ML-RPBE gives the (110) surface of GeTaN2 (space group P4/mmm) an adsorption energy of H by RPBE of -0.2 eV.
ML-RPBE gives the (010) face of VFeOsAl (space group Pmm2, orthorhombic) an adsorption energy of N by RPBE of -1.3 eV.